ML estimates for real and hypothetical materials.

ML-r²SCAN predicts that a dilute As solute in Rh in P63/mmc has a heat of solution from its element of -0.31 eV.

ML-r2SCAN+rVV10 gives a dilute Sb solute in C in P63/mmc a heat of solution from its element of 7.29 eV.

ML-r²SCAN predicts that a single platinum impurity atom in cubic Sc in Fm-3m has a heat of solution from its element of -2.36 eV.

ML-r²SCAN predicts that a dilute Zr solute in Sn in P63/mmc has a heat of solution from its element of 0.99 eV.

ML-r²SCAN predicts that a dilute Mn solute in Ta in Im-3m has a heat of solution from its element of 0.27 eV.

ML-r²SCAN predicts that a single chromium impurity atom in hexagonal Ti in P63/mmc has a heat of solution from its element of 0.58 eV.

ML-r²SCAN gives a single manganese impurity atom in cubic Cr in Im-3m a heat of solution from its element of 0.26 eV.

ML-r²SCAN predicts that a single iridium impurity atom in hexagonal Ru in P63/mmc has a heat of solution from its element of -0.06 eV.